According to an ML model of a dielectric-dependent hybrid + spin-orbit coupling, the β-Al₀.₇₅In₀.₅Ga₀.₇₅O₃/β-Al₀.₂₅In₀.₂₅Ga₁.₅O₃ interface on β-In₀.₅Ga₁.₅O₃(010) (remark: this method failed a lab check) has a band offset CBM(β-Al₀.₂₅In₀.₂₅Ga₁.₅O₃) − CBM(β-Al₀.₇₅In₀.₅Ga₀.₇₅O₃) of -0.1 eV.
According to ML-DFT-HSE06, Be₃SbN (No. 161) has a predicted energy band gap of 1.0 eV.
At the ML-DFT-r2SCAN level, ScRh3Ga2 (Cmmm) shows a modulus of rigidity of 78 GPa.
According to ML-r2SCAN+U, MgNi2W3O12 (P21) has an electron effective mass of 4 m0.
At the ML-DFT-HSE06 level, NaBiWO₈Se (No. 82) shows a predicted energy band gap of 4.5 eV.
According to ML-DFT-HSE06, an Y interstitial in VYO₄ (No. 88) (remark: further charges may be stable) has a charge-state transition level (0/-) referenced to the VBM of 4.0 eV.
At the ML-RPBE level, the (001) surface of Ra2SnO4 (I4/mmm) shows a ΔE_H (RPBE) of 0.5 eV.
According to ML-r2SCAN+rVV10, the Cu (110)/RbGeI₃ (110) interface (remark: this method failed a lab check) has an ideal work of separation (W_sep) of 1.0 J/m².